ML estimates

With ML-HSE06, we obtain for tetragonal MgSiTeO$_6$ (P4$_2$nm) a net magnetization of 0.00 Bohr magnetons per atom.
Calculations on trigonal SnCoF$_6$ (P312) with ML-r2SCAN+U yield a net magnetization of 0.00 Bohr magnetons per atom.
Calculations on triclinic Pd$_6$TiTa$_4$Fr$_4$Se$_{20}$ (P$\bar{1}$) with ML-r²SCAN yield a net magnetization of 0.00 Bohr magnetons per atom.
Calculations on monoclinic MoNbTiS$_5$ (Pc) with ML-r2SCAN+rVV10 yield a net magnetization of 0.00 Bohr magnetons per atom.
With ML-r2SCAN+rVV10, we obtain for orthorhombic MgSr$_3$Ge$_2$ (Ibam) a net magnetization of 0.00 Bohr magnetons per atom.
With ML-r²SCAN, we obtain for In3Y3As2P4 (P1) a net magnetization of 0.00 Bohr magnetons per atom.
With ML-r²SCAN, we obtain for Ca4Y3 (I4/mmm) a net magnetization of 0.00 Bohr magnetons per atom.
With ML-r²SCAN, we obtain for Rb2Cd3O4 (C2/c) a net magnetization of 0.00 Bohr magnetons per atom.
Calculations on monoclinic Sr$_3$WO$_6$ (tristrontium tungstate) (C2/c) with ML-r2SCAN+U yield a net magnetization of 0.00 Bohr magnetons per atom.
With ML-r²SCAN, we obtain for monoclinic Ti$_7$GaO$_{16}$ (P2$_1$/m) a net magnetization of 0.03 Bohr magnetons per atom.
Calculations on orthorhombic Ga$_5$Al$_3$Ca$_2$O$_{14}$ (Pbcn) with ML-r²SCAN yield a net magnetization of 0.00 Bohr magnetons per atom.
Calculations on tetragonal AuAs$_3$Te$_4$ (I4/mmm) with ML-r2SCAN+rVV10 yield a net magnetization of 0.00 Bohr magnetons per atom.